Exercise 4. Use the fact that the ML-estimated melting point of YAgO2 is 1876 K.

Exercise 4. Use the fact that the ML-estimated melting point of MgMn2 is 1372 K.

Exercise 4. Use the fact that the ML-estimated melting point of C16H18N4S4 is 478 K.

Exercise 4. Use the fact that the ML-estimated melting point of Tl6Ge2S13 is 1007 K.

Exercise 4. Use the fact that the ML-estimated melting point of RuO4 (ruthenium tetraoxide) is 339 K.

Exercise 4. Use the fact that the ML-estimated melting point of TaC2S2N3 is 674 K.

Exercise 4. Use the fact that the ML-estimated melting point of C3BrCl2 is 530 K.